Predictions of a model fitted to DFT for possibly hypothetical materials

When FeSiV3O11 in R-3c, no. 167 is calculated with ML-HSE06, the optical permittivity ε_opt is 3.9. When a-(SiO2)0.964(Sc2O3)0.036 is calculated with ML-HSE06 (remark: a learned potential made the glass), the predicted Eg including tail states is 6.2 eV. We ran ML-r2SCAN on largely disordered CaW on an amorphous Al2O3 substrate, interfacial oxygen 4.5 nm⁻² (remark: a learned potential made the glass; this method failed a lab check) and found that its effective work function of the metal on the dielectric is 3.1 eV. We ran ML-r2SCAN on the (001) Ba2AcBiS6 surface in C2/m, no. 12 (from the bulk band edges) and found that its ionization potential (IP) is 4.4 eV.